Surrogate-model predictions

Formula & System & Method & Remark & (0/-) level's depth below the conduction band minimum [eV] \\
\hline
4H-silicon carbide & complex of Al at the C position and Sr at the C position & ML-DFT-HSE06 & shallow levels aren't counted & 1.37 \\